Estimated by a model fitted to DFT

| Crystal | Method | Remark | Separation work [J m⁻²] |
|---|---|---|---|
| PbZrO3(100)/NdS2(100) | ML-estimated r²SCAN+rVV10 | - | 0.88 |
| ZrS(001)/fcc Co(110) | ML-estimated r²SCAN+rVV10 | - | 2.28 |
| Cr3C2(001)/TiSi2(001) [Cmcm] | ML-estimated r²SCAN+rVV10 | - | 4.05 |
| TaO2(110)/trigonal La2O3(0001) | ML-estimated r²SCAN+rVV10 | this method failed a lab check: work of separation | 1.96 |
| LaTe(100)/Zr3GeO8(001) | ML-estimated r²SCAN+rVV10 | this method failed a lab check: work of separation | 1.63 |
| SnS2(0001)/Na2Te(111) | ML-estimated r²SCAN+rVV10 | - | 0.28 |
| Pm-3m ThTe(110) on P63/mmc BN(0001) | ML-estimated r²SCAN+rVV10 | this method failed a lab check: work of separation | 0.42 |
| Fm-3m ThN(100) on Fd-3m C(110) | ML-estimated r²SCAN+rVV10 | this method failed a lab check: work of separation | 3.96 |
| Y2C(0001)/ZnTe(110) | ML-estimated r²SCAN+rVV10 | this method failed a lab check: work of separation | 1.67 |
| Hf2Si(211)/RbYS2(0001) | ML-estimated r²SCAN+rVV10 | this method failed a lab check: work of separation | 0.27 |
| Nb(110)/MgB2(0001) | ML-estimated r²SCAN+rVV10 | - | 6.97 |
| Ag(110)/AlN(0001)A | ML-estimated r²SCAN+rVV10 | this method failed a lab check: work of separation | 1.41 |
| Tm(10-11)/ThNiSn(110) | ML-estimated r²SCAN+rVV10 | this method failed a lab check: work of separation | 2.43 |
| P63/mmc Ta4AlC3(0001) on Pnma PdGe(111) | ML-estimated r²SCAN+rVV10 | - | 3.79 |
| Ta2GaC(0001)/Zr5Al3C(10-10) | ML-estimated r²SCAN+rVV10 | - | 4.32 |
| In(001)/ThTe(110) | ML-estimated r²SCAN+rVV10 | - | 1.4 |